compound  symmetry  method  result
InGa3S4  Cmce  ML-r2SCAN+rVV10, averaged at 300 K  average hole effective mass 0.66 mₑ
Ag1 Cu1 Li4 Sb2  I4̄2d  ML-r2SCAN+rVV10  hole effective mass m_h* 0.239 mₑ
Na2 O4 Rb2 Ti1  I4̄2m  ML-r²SCAN  hole effective mass m_h* 7.0 mₑ
As3 Mg18 N6 P2 Sb1  Imm2  ML-r2SCAN+rVV10  hole effective mass m_h* 0.79 mₑ
Cl6 K1 Mn1 Ti1  C2/c  ML-r2SCAN+U+rVV10  hole effective mass m_h* 12.8 mₑ
C5Cs6IBr3O2  P-1  ML-r2SCAN+rVV10  hole effective mass m_h* 11.4 mₑ
As1 In3 Li3 Pb3 S14 U3  I4̄  ML-r2SCAN+rVV10  hole effective mass m_h* 4.9 mₑ
C₃₂H₃₀Cl₂N₆Pd  P2₁/c  ML-r2SCAN+rVV10  hole effective mass m_h* 15.2 mₑ
K1 Li12 Na1 O12 Sb2  P2₁/m  ML-r²SCAN  hole effective mass m_h* 3.7 mₑ
Al3O4(OH)  C2  ML-r²SCAN  hole effective mass m_h* 2.96 mₑ
O12 Sr4 Ti3 V1  I4/mmm  ML-r2SCAN+U  hole effective mass m_h* 4.4 mₑ
scandium difluoride  P3̄m1  ML-r2SCAN+U+rVV10  hole effective mass m_h* 3.21 mₑ